Estimates for ideal, clean interfaces

Calculations on TiAl(110) [P4/mmm] on ZnSiN$_{2}$(100) [Pna2$_{1}$] with surrogate r2SCAN+rVV10 (remark: this method failed a lab check: work of separation) yield a separation work of 2.4 J m-2.
Calculations on YSi$_{2}$(001) [I4$_{1}$/amd] on TiSe$_{2}$(0001) [P$\bar{3}$m1] with surrogate r2SCAN+rVV10 yield a separation work of 0.4 J m-2.